# Machine-learning estimates for real and hypothetical materials (not simulated directly)

| Crystal | Functional | Remark | Static dielectric constant |
|---|---|---|---|
| amorphous Zn68In23W9 oxide | ML-DFT (r2SCAN) | a learned potential made the glass | 15 |
| amorphous Te46Ba32Zn22 oxide | ML-DFT (r2SCAN) | a learned potential made the glass | 14 |
| amorphous Te66Hf34 oxide | ML-DFT (r2SCAN) | a learned potential made the glass | 17 |
| GeTeSe glass (atomic ratio Ge:Te:Se = 6:11:83) | ML-DFT (r2SCAN) | a learned potential made the glass | 11 |
| ZrN glass (atomic ratio Zr:N = 94:6, 2.368 g/cc) | ML-DFT (r2SCAN) | a learned potential made the glass | 17 |
| Hf–Ta–Si–Ti–O glass (20 at.% Hf, 6.1 at.% Ta, 3.6 at.% Si, 2.6 at.% Ti and 67.7 at.% O) | ML-DFT (r2SCAN) | a learned potential made the glass | 17 |
| amorphous Si59Ni41 oxide | ML-DFT (r2SCAN) | a learned potential made the glass | 5.9 |
| amorphous Ba27Y20Te53 | ML-DFT (r2SCAN) | a learned potential made the glass | 18 |
| amorphous In64Sn25W8Ga3 oxide | ML-DFT (r2SCAN) | a learned potential made the glass | 16 |
| InSe glass (atomic ratio In:Se = 4:96) | ML-DFT (r2SCAN) | a learned potential made the glass | 9 |
| amorphous La51Si49 oxide | ML-DFT (r2SCAN) | a learned potential made the glass | 14 |
| Al–Ti–Ge–O glass (18.2 at.% Al, 13.1 at.% Ti, 5.1 at.% Ge and 63.6 at.% O) | ML-DFT (r2SCAN) | a learned potential made the glass | 14 |
| Hf–La–Ti–O glass (19.3 at.% Hf, 13.9 at.% La, 2.5 at.% Ti and 64.3 at.% O) | ML-DFT (r2SCAN) | a learned potential made the glass | 22 |
| Hf–B–O glass (19.2 at.% Hf, 17 at.% B and 63.8 at.% O) | ML-DFT (r2SCAN) | a learned potential made the glass | 11 |
| Al–Pb–O glass (31.2 at.% Al, 11 at.% Pb and 57.8 at.% O) | ML-DFT (r2SCAN) | a learned potential made the glass | 12 |
| amorphous Sb11Ta23Te39S27 | ML-DFT (r2SCAN) | a learned potential made the glass | 24 |